# ML estimates

| crystal | symmetry | system | theory | remark | result |
|---|---|---|---|---|---|
| K₂Te₃Zr | No. 14 | - | ML-r²SCAN+rVV10 | - | formation energy -1.2 eV/atom |
| YCo3B2 | P6/mmm | (11-20) surface | ML-r²SCAN+rVV10 | - | work function 4.0 eV |
| Be5Au on F-terminated diamond(110) | - | - | ML-r2SCAN | - | interface energy -4.0 J/m² |
| ML bismuth telluride supported on cobalt (0001) | - | - | ML-r²SCAN+rVV10 | - | unrelaxed work of separation 1.4 J/m² |
| KBaSe3 | P1 | - | ML-r²SCAN+rVV10 | - | bulk modulus 22 GPa |
| gallium antimonide (110) covered by MgLa | - | - | ML-r2SCAN | - | interface energy -1.8 J/m² |
| OsAs | P213 | - | ML-HSE06, on the structure from r²SCAN | - | electronic permittivity in HSE06 19 |
| CdZn3 | Pm-3m | - | ML-r2SCAN | without LO-TO splitting | highest zone-center phonon frequency 163 cm-1 |